Machine-learning estimates for materials that may not exist (not first-principles results):

[ML-r²SCAN] monoclinic Ba₂InSn in P2₁/m: imaginary dielectric function ε2 (interband only) at 1.25 eV = 14.8
[ML-r²SCAN] orthorhombic MgCrB₄ in Immm: single-crystal elastic constant C11 = 530 GPa
[ML-r²SCAN+rVV10] K(110)/NaCl(110) interface: separation between the metal and substrate slabs = 2.72 Å
[ML-r²SCAN+rVV10 shifted to the HSE06 gap] monoclinic Sn₁₉H₁₆BrNO in P2₁: refractive index n (λ = 589 nm) = 3.80
[ML-r²SCAN] Y6HfGa12Cu2Pt9 in R-3m: reflectance (λ = 650 nm) = 58.6 %
[ML-r²SCAN] Ba5Pa4Cu3Sb6O33 in P21/c: mean acoustic wave velocity = 3.26 km/s
[ML-r²SCAN] trigonal Mg₂Cu₃Bi₂B₃W₁₂ in P3m1: imaginary dielectric function ε2 (interband only) at 3 eV = 18.2
[ML-PBEsol+U] tetragonal TiNbO₄ in I4₁md: maximum energy harvesting figure of merit = 1.44 GPa
[ML-r²SCAN+rVV10] rhombohedral As₂Te₃ in R3̄m: phonon free energy Fph(600 K) = -236 meV atom⁻¹
[ML-r²SCAN] orthorhombic PaTi₆Hg₂Pt₁₄ in Pmma: reflectance (λ = 633 nm) = 55.5 %
[ML-r²SCAN] orthorhombic YScCuGa in Cmme: imaginary dielectric function ε2 (interband only) at 2 eV = 15.9
[ML-r²SCAN] rhombohedral RhTa₃(PO₄)₆ in R3: electron effective mass me* along the c direction = 6.0 m0
[ML-r²SCAN+rVV10 shifted to the HSE06 gap] PdBr2 in C2/c: 589 nm birefringence = 0.82
[ML-HSE06 with spin–orbit coupling] Cd₀.₅₆₂₅Zn₀.₄₃₇₅Se–GaSb₀.₃₇₅As₀.₆₂₅ heterointerface, (001) orientation, at the in-plane lattice constant of InP: estimated Eg(GaAs₀.₆₂₅Sb₀.₃₇₅) = 0.65 eV
[ML-r²SCAN] tetragonal Ti₂Sb₉Sn in P4/mmm: ε2 at 633 nm = 35.2
[ML-r²SCAN+rVV10] Cs4RbKSb2 in P-6m2: cohesive energy per atom with spin-orbit coupling (SOC) = 1.82 eV atom⁻¹
[ML-HSE] monoclinic Cu₂Pd₃O₈ in C2/m: estimated Eg^SOC = 2.21 eV
[ML-r²SCAN] rhombohedral Ca₂V₃Al in R3̄m: T_vis of a 10 nm film = 27.7 %
[ML-r²SCAN] monoclinic Y₈Zn₂GaCo in Pm: reflectance (λ = 550 nm) = 52.1 %
[ML-r²SCAN+rVV10] monoclinic PtMnSe₄ in C2/m: Poisson coefficient = 0.265
[ML-r²SCAN+rVV10] amorphous Sc₀.₆₈La₀.₃₂O₁.₅ (remark: a learned potential made the glass): mean bond length ⟨d⟩ = 2.238 Å
[ML-r²SCAN+rVV10 shifted to the HSE06 gap] Sr2ZnSb2 in Pnma: long-wavelength refractive index = 3.28
[ML-r²SCAN] rhombohedral Mn₂Ta₄Al₇ in R3̄m: largest atomic magnetic moment = 3.10 Bohr magnetons
[ML-r²SCAN] RuRh6Ga in P4/mmm: rms Fermi velocity ⟨v_F²⟩^(1/2) = 3.96 ×10⁵ m/s